Estimates for ideal, clean interfaces

With ML-r2SCAN+rVV10, we obtain for tetragonal Ti5Si4 (101) on a cubic Ir (110) substrate a work of separation of 5.8 J/m^2.